Values estimated by a neural network for known or invented materials (not simulated directly):

formula & functional & remark & valence band step from the second layer to the first layer [eV] \\
\hline
β-Al0.75Ga1.25O3/β-Al1.25Ga0.75O3 on β-Al0.5Ga1.5O3(001) & an ML model of a dielectric-dependent hybrid+SOC & this method failed a lab check & 0.14 \\
PbZrO₃/Pb₀.₅Ba₀.₅HfO₃ heterojunction grown on KNbO₃(001) & an ML model of a dielectric-dependent hybrid+SOC & this method failed a lab check & 0.31 \\
La₀.₅Bi₀.₅Al₀.₇₅Sc₀.₂₅O₃/KNbO₃ heterojunction grown on K₀.₅Na₀.₅Ta₀.₇₅Nb₀.₂₅O₃(001) & an ML model of a dielectric-dependent hybrid+SOC & this method failed a lab check & 0.34 \\
SrTi₀.₂₅Hf₀.₇₅O₃/PbZrO₃ heterojunction grown on SrSnO₃(001) & an ML model of a dielectric-dependent hybrid+SOC & this method failed a lab check & -1.12 \\
Ca₀.₅Ba₀.₅HfO₃/KNbO₃ heterojunction grown on GdScO₃(001) & an ML model of a dielectric-dependent hybrid+SOC & this method failed a lab check & -0.30 \\
PbHfO₃/SrHfO₃ heterojunction grown on BaTiO₃(001) & an ML model of a dielectric-dependent hybrid+SOC & this method failed a lab check & 1.21 \\
Bi₀.₅La₀.₅LuO₃/Ca₀.₅Ba₀.₅SnO₃ heterojunction grown on SrSnO₃(001) & an ML model of a dielectric-dependent hybrid+SOC & this method failed a lab check & 1.83 \\
Ba₀.₅Pb₀.₅Hf₀.₅Ti₀.₅O₃/SrSnO₃ heterojunction grown on Ba₀.₅Pb₀.₅Hf₀.₅Ti₀.₅O₃(001) & an ML model of a dielectric-dependent hybrid+SOC & this method failed a lab check & 1.18 \\
NaTaO₃/LaY₀.₅Al₀.₅O₃ heterojunction grown on NdGaO₃(001) & an ML model of a dielectric-dependent hybrid+SOC & this method failed a lab check & -0.27 \\
KTaO₃/LaScO₃ heterojunction grown on Ba₀.₅Pb₀.₅Zr₀.₅Ge₀.₅O₃(001) & an ML model of a dielectric-dependent hybrid+SOC & this method failed a lab check & 0.04 \\
SrTi₀.₇₅Sn₀.₂₅O₃/NaSbO₃ heterojunction grown on SrTiO₃(001) & an ML model of a dielectric-dependent hybrid+SOC & this method failed a lab check & 0.81 \\
KNbO₃/Pb₀.₅Sr₀.₅ZrO₃ heterojunction grown on LaAl₀.₇₅Ga₀.₂₅O₃(001) & an ML model of a dielectric-dependent hybrid+SOC & this method failed a lab check & -1.23 \\
PbZrO₃/Pb₀.₅Sr₀.₅HfO₃ heterojunction grown on Ba₀.₅Pb₀.₅HfO₃(001) & an ML model of a dielectric-dependent hybrid+SOC & this method failed a lab check & 0.07 \\
LaSc₀.₂₅Al₀.₇₅O₃/Y₀.₅La₀.₅ScO₃ heterojunction grown on SrTiO₃(001) & an ML model of a dielectric-dependent hybrid+SOC & this method failed a lab check & -0.06 \\
Ca₀.₅Pb₀.₅Zr₀.₅Ge₀.₅O₃/LaInO₃ heterojunction grown on SrZr₀.₂₅Ti₀.₇₅O₃(001) & an ML model of a dielectric-dependent hybrid+SOC & this method failed a lab check & 0.78 \\
Pb₀.₅Sr₀.₅HfO₃/PbZrO₃ heterojunction grown on La₀.₅Y₀.₅LuO₃(001) & an ML model of a dielectric-dependent hybrid+SOC & this method failed a lab check & -0.05 \\